orthorhombic Sb4Se3S3 in Pmc2_1, no. 26, bromine interstitial; an ML model of the study of a defect (r2SCAN+rVV10, against HSE06's band edges) (remark: further charges may be stable); defect's formation energy in mid-gap, under the growth that favours it: 1.42 eV
monoclinic CdSbP in C2, no. 5, phosphorus-site selenium, optimal growth conditions for forming the defect; ML-r2SCAN+rVV10 with HSE06 band edges (remark: further charges may be stable); formation energy with Fermi level in mid gap: 0.87 eV
monoclinic ScGa7N8 in Cm, no. 8, potassium interstitial; an ML model of the study of a defect (r2SCAN, against HSE06's band edges, with one trapped carrier's self-interaction removed) (remark: further charges may be stable); defect's formation energy in mid-gap, under the growth that favours it: 7.00 eV
alpha-Bi2Mo3O12, oxygen-site carbon; an ML model of the study of a defect (r2SCAN, against HSE06's band edges) (remark: further charges may be stable); defect's formation energy in mid-gap, under the growth that favours it: 4.19 eV
tetragonal NdBi2O4I in P4/mmm, no. 123, neodymium-site magnesium, optimal growth conditions for forming the defect; ML-r2SCAN with HSE06 band edges (remark: further charges may be stable); formation energy with Fermi level in mid gap: 1.67 eV
tetragonal Mg5P2Te2 in P4_2/nmc, no. 137, phosphorus-site sulfur, optimal growth conditions for forming the defect; ML-r2SCAN+rVV10 with HSE06 band edges (remark: further charges may be stable); formation energy with Fermi level in mid gap: 0.02 eV
ZrOSe in P213, Y on Zr's site; an ML model of the study of a defect (r2SCAN, against HSE06's band edges) (remark: further charges may be stable); defect's formation energy in mid-gap, under the growth that favours it: 0.22 eV
tetragonal SrTe3O8 in P4_2/m, no. 84, oxygen-site chlorine, optimal growth conditions for forming the defect; ML-r2SCAN with HSE06 band edges (remark: further charges may be stable); formation energy with Fermi level in mid gap: 2.00 eV
cubic Ga7InP8 in F-43m, no. 216, indium vacancy, optimal growth conditions for forming the defect; ML-r2SCAN with HSE06 band edges (remark: further charges may be stable); formation energy with Fermi level in mid gap: 2.88 eV
orthorhombic Np2Te5 in Pbcn, no. 60, neptunium vacancy, optimal growth conditions for forming the defect; ML-r2SCAN with HSE06 band edges (remark: further charges may be stable); formation energy with Fermi level in mid gap: 0.81 eV
CsK2SnTe3 in P21/c, Sn vacancy, in the growth that favours it most; ML-r2SCAN+rVV10 with HSE06 band edges (remark: further charges may be stable); formation energy with Fermi level in mid gap: 1.31 eV
B4C in Cm, interstitial Au; an ML model of the study of a defect (r2SCAN, against HSE06's band edges) (remark: further charges may be stable); defect's formation energy in mid-gap, under the growth that favours it: 8.63 eV